Learned estimates of DFT results for known or invented materials:

With ML-DFT-r2SCAN, we obtain for the (010) surface of FeAsP (space group Pmn2_1) a surface energy of 1.54 J/m².

With ML-DD-RSH-CAM, we obtain for Cd on As's site in CdGeAs2 (space group I-42d) (remark: further charges may be stable) a transition level above valence band (0/-1) of 0.60 eV.

With ML-DFT-r2SCAN, we obtain for HgAs6ON10 (space group C2/m) an electronic permittivity by r2SCAN of 5.47.

With ML-DFT-HSE06, we obtain for interstitial S in MnCr4Cd3S16 (space group P-3) (remark: further charges may be stable) a transition level above valence band (+1/0) of 0.43 eV.

With ML-DFT-r2SCAN, we obtain for the (0001) surface of Cd5Sn (space group P-6m2) an adsorption energy of H by r2SCAN of 0.52 eV.

With ML-r²SCAN+rVV10 with HSE06 band edges, we obtain for a film of Cr2AlC(0001) (P6_3/mmc) on LiAlSi(110) (F-43m) (remark: this method failed a lab check) an electron barrier of 0.08 eV.

With ML-r²SCAN+rVV10, we obtain for BL MoAs2 (remark: this method failed a lab check) a work of separation of 0.426 J/m².

With ML-r²SCAN+rVV10 with HSE06 band edges, we obtain for a film of Ni3Si(100) (Pm-3m) on Ba4As2O(001) (I4/mmm) (remark: this method failed a lab check) an electron barrier of 0.05 eV.

With ML-DFT-HSE06, we obtain for Na2TlVF6 (space group P2_1/c) an estimated band gap of 3.55 eV.

With ML-r²SCAN+rVV10 with HSE06 band edges, we obtain for a film of Pt(100) (Fm-3m) on BiFeO3(11-20) (R3c) (remark: this method failed a lab check) an electron barrier of 1.61 eV.

With ML-DFT-r2SCAN, we obtain for Ru2TaGe (space group Fm-3m) a plasma frequency of 3.49 eV.

Calculations on Sc4Sn3Ge2Te2Se11 (space group Pc) with ML-r²SCAN+rVV10 (remark: without LO-TO splitting) yield a highest zone-center phonon frequency of 282 cm⁻¹.

With ML-r²SCAN+rVV10, we obtain for a-ZnO–SnO2–In2O3 (60.6 mol% ZnO, 33 mol% SnO2, 6.4 mol% In2O3) (remark: a learned potential made the glass) a formation energy of -1.67 eV/atom.

Calculations on CaBaOS (space group Pnma) with ML-DFT-r2SCAN yield a mean electron effective mass of 0.60 electron masses.

Calculations on Y3SbO7 (space group Cmcm) with ML-DFT-r2SCAN yield a static dielectric constant of 26.5.

Calculations on Zn and Sb on each other's sites in ZnSb2O3Cl2 (space group Pnma) (charge: 0) with ML-DFT-r2SCAN yield an energy to exchange two nearby atoms of 1.90 eV.